| Compound | Space group | Case | Method | Remark | Result |
|---|---|---|---|---|---|
| HoAlO3 | Pnma | - | ML-r2SCAN, quasi-harmonic to first order | - | mean linear thermal expansion at 300 K by r2SCAN 6.7 10⁻⁶/K |
| CsCr4GaSbO14 | P21/m, No. 11 | - | ML-r2SCAN+U, with HSE06's ε∞ | - | static permittivity 8.4 |
| Be13Si3Zn6C2 | P-4m2, No. 115 | - | ML-hybrid DFT (HSE06) | - | estimated band gap 0.00 eV |
| Ir7In3 | P21/m | (100) surface | ML-RPBE | - | adsorption energy of N by RPBE 0.77 eV |
| CuSe (copper(II) selenide) | Pmmn, No. 59 | (001) slab | ML-r2SCAN+rVV10 | - | work function 5.31 eV |
| ScPd contact on BeTe(110) | - | - | ML-r2SCAN with HSE06 band edges | this method failed a lab check | electron barrier 1.43 eV |
| ZnP2O6 (zinc metaphosphate) | C2/c, No. 15 | zinc interstitial (Zn(i)), growth conditions giving the lowest defect formation energy | ML-r2SCAN with HSE06 band edges | further charges may be stable | formation energy with Fermi level in mid gap 1.60 eV |
| W18TcS35 | P3m1, No. 156 | missing technetium atom (v(Tc)) | ML-hybrid DFT (HSE06) | further charges may be stable | transition level above valence band (+1/0) 0.17 eV |
| VTe2–1L WSSe (S side down) interface | - | - | ML-r2SCAN+rVV10 with HSE06 band edges | this method failed a lab check | electron barrier 0.84 eV |
| Ba2MgAl3C3O9N3 | R3, No. 146 | - | ML-hybrid DFT (HSE06) | - | static permittivity 8.9 |
| junction between SrSnO3 and SrZrO3 (substrate: SrTiO3(001)) | - | - | an ML model of a dielectric-dependent hybrid + SOC | this method failed a lab check | electron barrier from the first layer into the second 1.54 eV |
| amorphous Sb oxynitride with 37% N | - | - | an ML model of a learned potential | - | density 5.06 g/cm³ |